bilayer Ta2CuS4; ML-r2SCAN+rVV10 (remark: this method failed a lab check); work of separation: 0.40 J/m²
amorphous Al40Ti23Sn22Te15 oxide; ML-r2SCAN+rVV10 (remark: a learned potential made the glass); Young's modulus: 116 GPa
amorphous Se74Al26 oxide; ML-r2SCAN+rVV10 (remark: a learned potential made the glass); density: 3.8 g/cm³
Ti2Pt2GaBi (I-42d), (001) surface, from the bulk band edges; ML-r2SCAN; ionization energy: 4.6 eV
glassy SnAsSe (atomic ratio Sn:As:Se = 6:29:65); an ML model of a learned potential; density: 4.3 g/cm³
cesium thallium gallium antimonide Cs6TlGaSb4 (No. 11); ML-DD-RSH-CAM; estimated band gap: 1.4 eV
glassy GeSeS (atomic ratio Ge:Se:S = 37:43:20); ML-r2SCAN+D3 (remark: a learned potential made the glass); formation energy: -0.2 eV/atom
SrY2Se4 (C2/m); ML-r2SCAN and r2SCAN+rVV10; electronic permittivity: 5.6
amorphous SiO2/HfO2 stack with an oxide layer whose cations are 75% titanium and 25% thorium; ML-r2SCAN (remark: a learned potential made the glass; this method failed a lab check; the HfO2 is largely crystalline); threshold shift: -0.14 V
Mg3Ga2Fe2Se8O3 (No. 2), at 300 K; ML-r2SCAN+U; isotopically pure lattice thermal conductivity: 2.2 W/(m K)
intermetallic ScZrPdMn (No. 216); ML-r2SCAN; plasma frequency: 4.2 eV
Fm-3m MgS(100) on I4/mmm Ba2ZrS4(001); ML-r2SCAN+rVV10 with HSE06 band edges; valence offset (film less substrate): -0.2 eV
Ru(0001) on CaWO4(112) (scheelite structure); ML-r2SCAN+rVV10 (remark: this method failed a lab check); work of separation: 1.0 J/m²
Zn4Rh2CuAgSb4 (Pc); ML-HSE06; estimated band gap: 0.0 eV
Rh(111) on Al2O3(01−12) (corundum structure); ML-r2SCAN+rVV10 with HSE06 band edges; electron barrier: 4.5 eV
strontium titanium nitride SrTiN2 (No. 129), (001) surface plane; ML-r2SCAN+rVV10; ionization energy: 2.7 eV
1L-TiS3 on an indium(101) electrode; ML-r2SCAN+rVV10; unrelaxed work of separation: 0.5 J/m²
1L-WS2 on an antimony(0001) electrode; ML-r2SCAN+rVV10; unrelaxed work of separation: 0.3 J/m²
glassy GaGeAsS (atomic ratio Ga:Ge:As:S = 24:12:18:46); ML-r2SCAN+D3 (remark: a learned potential made the glass); formation energy: -0.4 eV/atom
calcium arsenide Ca3As2 (No. 206); ML-r2SCAN; static dielectric constant: 11
glassy GeSe (atomic ratio Ge:Se = 54:46); ML-r2SCAN+rVV10 (remark: a learned potential made the glass); formation energy: -0.1 eV/atom
intermetallic MoRe2Cu(100) surface (No. 63); ML-PBEsol; surface energy: 3.1 J/m²
glassy Hf20.5Lu7.1Al4.6Ti3.2O64.7; ML-r2SCAN+rVV10 (remark: a learned potential made the glass); Young's modulus: 140 GPa
Li4CdOF4(001) surface (No. 129); ML-r2SCAN; ionization energy: 4.8 eV
glassy Mg23Si18O59; ML-r2SCAN (remark: a learned potential made the glass); estimated gap with tail states: 4.2 eV
TlY(SeO4)2 (Cmce), Se and Tl on each other's sites, charge: 0; ML-r2SCAN; energy to exchange two nearby atoms: 3.5 eV
Li5Al3Zn4In6Pt2(111) surface (No. 99); ML-r2SCAN; work function: 3.8 eV
zirconium titanium nitride Zr2TiN (No. 71), nitrogen diffusing interstitially, path: the easiest; ML-r2SCAN on a learned potential's paths; migration barrier: 1.9 eV
1L-α-In2Se3 (tetrahedral indium down) on a lead(100) electrode; ML-r2SCAN+rVV10 with HSE06 band edges (remark: this method failed a lab check); electron barrier: 0.2 eV
Nb3Ir on top of H-terminated diamond(110); ML-r2SCAN; interface energy: 1.8 J/m²
amorphous SiO2/HfO2 stack with an oxide layer whose cations are 75% calcium and 25% lutetium; ML-r2SCAN (remark: a learned potential made the glass; this method failed a lab check; the HfO2 is largely crystalline); threshold shift: -0.74 V
strontium fluoride SrF2 (No. 225), lithium interstitial defect (Li_{i}); ML-DD-RSH-CAM (remark: further charges may be stable); transition level above valence band (+1/0): 9.0 eV